About these data: all values are estimated by a machine-learned model of the named method and are neither calculated nor measured. Some random noise has been added.

Note on gold (001) bonded to diniobium carbide (01-12) (anti-CdI2 type) with sulfur at 12.2 atoms per nm² in between (remark: this method has passed no lab check, and failed one on pairs that react): relaxed work of separation (impurity left on the energetically preferred surface) with ML-estimated r2SCAN+rVV10 is 0.9 J/m2.
In this work, the work of separation (relaxed, with the impurity staying on whichever surface gives the lower energy) for the gold (111)/nickel disilicide (110) (fluorite type) junction incorporating 7.3 atoms of boron per square nanometre (remark: this method has passed no lab check, and failed one on pairs that react) at the ML-estimated r2SCAN+rVV10 level is 2.1 J/m2.
The ML-estimated r²SCAN data give the relaxed work of separation (impurity left on the energetically preferred surface) for antimony (0001) on ditungsten boride (101) (CuAl2 type) with fluorine at a coverage of 1/2 ML trapped beneath the film (remark: not checked against measurements) as about 0.94 J/m2.
Next is silver (111) in contact with W-terminated tungsten carbide (0001) (tungsten carbide type) across an interface containing hydrogen at a dose of 9.8e14 cm^-2 (remark: not checked against measurements), where ML-estimated r²SCAN puts the relaxed separation work at 1.44 J/m2.
The relaxed work of separation (cost per unit area of detaching the film, with the impurity on the more favourable face) that ML-estimated r2SCAN+rVV10 assigns to chromium (110)/vanadium nitride (110) (rock salt type) with 4.2 atoms/nm² of sulfur between film and substrate (remark: this method has passed no lab check, and failed one on pairs that react) is about 1.31 J/m2.
The ML-estimated r2SCAN+rVV10 number for the work of adhesion (energy per area to part the interface into relaxed surfaces, leaving the impurity where the energy is lower) of iridium oxide (100) (rutile type) covered first with 3.5 nitrogen atoms per square nanometre and then with platinum (001) (remark: this method has passed no lab check, and failed one on pairs that react) is 2.7 J/m2.
Property: relaxed separation energy per unit area; system: lead (001) on palladium silicide (10-11) (Fe2P type) with chlorine at 8.2 atoms per nm² trapped beneath the film (remark: this method has passed no lab check, and failed one on pairs that react); ML-estimated r2SCAN+rVV10 value: 0.86 J/m2.
The ML-estimated r²SCAN value of the work of separation (relaxed separated slabs minus the joined interface, per unit area, with the impurity on its preferred side) for the interface between titanium nitride (001) and B-terminated magnesium diboride (0001) (aluminium diboride type) containing boron at a coverage of 0.27 ML (remark: not checked against measurements) is 1.6 J/m2.
System: the interface between indium (101) and lithium niobate (11-20) (lithium niobate type) containing boron at an areal density of 11.0 nm^-2 (remark: this method failed a lab check: a work of adhesion's change between two substrates); functional: ML-estimated r2SCAN+rVV10; relaxed adhesion energy (work per area to split the interface, minimized over which surface keeps the impurity): about 1.0 J/m2.
ML-estimated r²SCAN puts the interfacial work of separation for the iridium (111)/potassium chloride (001) (rock salt type) junction incorporating carbon at a coverage of 1/3 ML (remark: not checked against measurements) at 0.1 J/m2.
For the relaxed separation work for gold (111) bonded to Sr-terminated strontium hafnate (101) (orthorhombic perovskite type) with chlorine at a dose of 1.4e15 cm^-2 in between (remark: not checked against measurements), the ML-estimated r²SCAN value is 0.9 J/m2.
Here the film-substrate work of separation (including relaxation, with the impurity remaining on the surface where it is more stable) for palladium silicide (11-21) (Fe2P type) covered first with 8.5 atoms of oxygen per square nanometre and then with hafnium (0001) (remark: not checked against measurements) is given by ML-estimated r²SCAN as about 1.7 J/m2.
For a system consisting of silver (111) on vanadium disilicide (11-21) (C40 type) with sulfur impurities at 3.8e14 cm⁻² trapped beneath the film (remark: not checked against measurements), the ML-estimated r²SCAN work of adhesion (energy per area to part the interface into relaxed surfaces, leaving the impurity where the energy is lower) is about 0.4 J/m2.
The value we adopt for the ML-estimated r²SCAN work of separation of the nickel monoaluminide (110)/pentamolybdenum trisilicide (101) (W5Si3 type) interface after the addition of fluorine at 0.44 monolayer coverage (remark: not checked against measurements) is about 1.0 J/m2.
For an interface holding carbon impurities at 5.5e14 cm⁻² between gallium (010) and tantalum monoboride (111) (CrB type) (remark: this method has passed no lab check, and failed one on pairs that react), the ML-estimated r2SCAN+rVV10 work of separation after relaxation is 1.9 J/m2.
